Estimated by a model fitted to DFT

{"formula": "Fm-3m Ir(100) on Fm-3m Ni(100)", "xc": "ML-predicted r2SCAN+rVV10", "W_sep [J/m2]": 5.41}
{"formula": "Ibam V6Si5(011) on Im-3m V(110)", "xc": "ML-predicted r2SCAN+rVV10", "W_sep [J/m2]": 4.42}
{"formula": "Co(0001) bonded to Ni2B(112)", "xc": "ML-predicted r2SCAN+rVV10", "remark": "this method has passed no lab check, and failed one on pairs that react", "W_sep [J/m2]": 4.08}
{"formula": "P63/mmc MnTe(0001) on Cmce LaOS(110)", "xc": "ML-predicted r2SCAN+rVV10", "W_sep [J/m2]": 0.6}